Machine-learning estimates for real and hypothetical materials.

formula & symmetry & theory & estimated electronic band gap [eV] \\
\hline
WB$_2$O$_6$ & Cm & ML-HSE06 hybrid DFT & 4.37 \\